# Learned estimates of DFT results (not calculations)

We ran ML-r²SCAN+rVV10 on the (001) surface of RbLiBaCl4 (P21/m) and found that its surface energy is 0.26 J/m2.

We ran ML-r²SCAN+rVV10 on a-Se46Ge40As14 (remark: a learned potential made the glass) and found that its energy of formation from the elements is -0.10 eV atom⁻¹.

When Y8Si8As7Cl (Cmcm) is calculated with ML-r²SCAN, the estimated band gap is 0.00 eV.

When LiCr(SeO3)2 (P3) is calculated with ML-r²SCAN+U, the K_0 is 50.9 GPa.

When NaAl3Zn9Ag2Se15 (C2/c) is calculated with ML-HSE, the estimated band gap is 2.14 eV.

When CuZn(110)/ML ZrNCl is calculated with ML-r²SCAN+rVV10, the unrelaxed work of separation W_sep is 0.28 J/m2.

We ran ML-r²SCAN+rVV10 on amorphous Al46O37Ge17 oxide (remark: a learned potential made the glass) and found that its modulus of elasticity in tension is 104 GPa.

We ran ML-r²SCAN on Mg5FeIr6 (Immm) and found that its Drude plasma energy ħΩ_p is 5.01 eV.

We ran ML-r²SCAN with HSE06 band edges on interstitial Sn in Sc2Al2Ag2Te4Se3 (C2) (in the growth that favours it most) (remark: further charges may be stable) and found that its formation energy with the Fermi level at midgap is 1.87 eV.

When CuZnSeBr (Fmmm) (300 K) is calculated with ML-r²SCAN, the κ_L (isotopically pure) is 1.04 W m-1 K-1.

We ran ML-HSE06 + spin-orbit coupling on the junction between In0.8125Al0.1875As0.4375Sb0.5625 and AlSb, strained to In0.625Al0.375Sb (001) (remark: this method failed a lab check) and found that its band offset CBM(AlSb) − CBM(In0.8125Al0.1875As0.4375Sb0.5625) is 0.87 eV.

We ran ML-r²SCAN+rVV10 on a-Sb43Te43Ga14 (remark: a learned potential made the glass) and found that its material density is 5.80 g/cm^3.

When PrH2(111) deposited on BaSe(100) is calculated with ML-r²SCAN+rVV10 with HSE06 band edges (remark: this method failed a lab check; 4f levels left out), the n-type Schottky barrier is 0.12 eV.

When FeNiAs(101) surface (Pnma) is calculated with ML-r²SCAN, the surface energy is 0.98 J/m2.

When the HfC/4H-SiC(000-1) metal-semiconductor junction is calculated with ML-r²SCAN with HSE06 band edges (remark: this method failed a lab check), the n-type Schottky barrier is 0.38 eV.

We ran ML-r²SCAN on a learned potential's paths on C migration by the vacancy mechanism in Y4InCBi (Cmcm) (path: the easiest) and found that its activation energy for migration is 2.74 eV.